Surrogate-model predictions

| Formula | Symmetry | Case | Method | Result |
|---|---|---|---|---|
| monoclinic HfO2 | P21/c | Al on Hf's site next to interstitial Na | surrogate DFT-HSE06 | binding energy (positive if they attract) (Al_Hf(0) + Na_i(+1) → Al_Hf–Na_i(+1)) 0.84 eV |
| 4H-silicon carbide | - | C-W pair (C_{Si}–W_{Si}) | estimated DFT-HSE06 | binding energy (positive if they attract) (between neutral defects) 0.32 eV |